ML estimates for real and hypothetical materials.

ML-r2SCAN predicts that Hf0.47Zr0.37Ga0.16O1.92 glass (remark: a learned potential made the glass) has a static dielectric constant of 19.7.
ML-r2SCAN+rVV10 predicts that the monolayer PtTe2/VSe2 interface has a unrelaxed work of separation of 0.32 J/m².
ML-r2SCAN with HSE06 band edges gives Cr on Zr's site in ZrO2 in Pbca (in the growth that favours it most) (remark: further charges may be stable) a formation energy with Fermi level in mid gap of 1.13 eV.
ML-r2SCAN on a learned potential's paths gives migration of the B interstitial in NbB2 in P6/mmm (path: the easiest) a migration barrier of 0.42 eV.
ML-r2SCAN+rVV10 gives orthorhombic RuP2(010) grown on tetragonal Ba2SnO4(001) (remark: this method failed a lab check) a work of separation of 0.45 J/m².
ML-HSE06, on the structure from r2SCAN+rVV10 predicts that In2K2Te3 in C2/m has an electronic permittivity in HSE06 of 6.09.
ML-r2SCAN0 predicts that Cs2PtF6 in P-3m1 has a static dielectric constant of 5.26.
ML-r2SCAN+rVV10 gives Te0.93Se0.07 glass (remark: a learned potential made the glass) a Young's modulus of 18.8 GPa.